# ML estimates for real and hypothetical materials

ML-r2SCAN+rVV10 run on C12H12CuN2O8 [P-1] finished: density = 1.9 g/cm³
ML-r2SCAN run on Mo3FeRh4 [I4/mmm, #139] finished: mean interband ε2 from 800 to 2500 nm = 57
ML-r2SCAN run on SrAu8Sn2 [C2/m, #12] finished: interband ε2 (1.5 eV) = 31
ML-r2SCAN+rVV10 run on Na3LuNpTl2Cl12 [P2_1/c, #14] finished: estimated least direct gap with spin-orbit coupling = 1.5 eV